Machine-learning estimates, not calculations

R-3c InF3(0001) on P63/mmc AgCoO2(0001)
functional: estimated r2SCAN+rVV10
work per unit area to separate the interface into two free surfaces: 1 J/m²

Ba3SnO (110)/LiO (0001) junction
functional: estimated r2SCAN+rVV10
remark: this method failed a lab check: work of separation
work per unit area to separate the interface into two free surfaces: 1.2 J/m²

Cu2SnTe3 (010)/Pd2Si (11-21) junction
functional: estimated r2SCAN+rVV10
work per unit area to separate the interface into two free surfaces: 1.1 J/m²

CaCrO4 (100)/CaPtO3 (010) junction
functional: estimated r2SCAN+rVV10
work per unit area to separate the interface into two free surfaces: 1.2 J/m²

I-4 InPS4(100) on P212121 BaGeO3(001)
functional: estimated r2SCAN+rVV10
work per unit area to separate the interface into two free surfaces: 0.3 J/m²

NbSi2 (0001)/TlBr (110) junction
functional: estimated r2SCAN+rVV10
remark: this method failed a lab check: work of separation
work per unit area to separate the interface into two free surfaces: 1 J/m²

Ta (110) bonded to Ga2O3 (11−20) (corundum structure)
functional: estimated r2SCAN+rVV10
remark: this method failed a lab check: a work of adhesion's change between two substrates
reversible work per unit area to separate the interface into two free surfaces: 3.6 J/m²

SrBi2Ta2O9 (100)/GaP (100) junction
functional: estimated r2SCAN+rVV10
work per unit area to separate the interface into two free surfaces: 1.8 J/m²

P63/mmc Zn(0001) on I4/mmm CaO2(001)
functional: estimated r2SCAN+rVV10
remark: this method failed a lab check: work of separation
work per unit area to separate the interface into two free surfaces: 0.8 J/m²

Mo (110) bonded to ZnF2 (100) (rutile type)
functional: estimated r2SCAN+rVV10
remark: this method has passed no lab check, and failed one on pairs that react
reversible work per unit area to separate the interface into two free surfaces: 1.7 J/m²

Rb2PtCl6 (100)/rhombohedral Al2O3 (01-12) junction
functional: estimated r2SCAN+rVV10
work per unit area to separate the interface into two free surfaces: 0.3 J/m²

tetragonal ZrO2 (001)/hexagonal CdSe (10-10) junction
functional: estimated r2SCAN+rVV10
work per unit area to separate the interface into two free surfaces: 0.8 J/m²

VTc (110)/MgTe (11-20) junction
functional: estimated r2SCAN+rVV10
remark: this method failed a lab check: work of separation
work per unit area to separate the interface into two free surfaces: 1.5 J/m²

P3121 Te(10-10) on Fm-3m MnS(100)
functional: estimated r2SCAN+rVV10
work per unit area to separate the interface into two free surfaces: 0.4 J/m²

Li(110) on TiSi2(111) (C54 structure)
functional: estimated r2SCAN+rVV10
remark: this method has passed no lab check, and failed one on pairs that react
reversible work per unit area to separate the interface into two free surfaces: 1.8 J/m²

NiSi (011)/MgCN2 (01-12) junction
functional: estimated r2SCAN+rVV10
remark: this method failed a lab check: work of separation
work per unit area to separate the interface into two free surfaces: 0.9 J/m²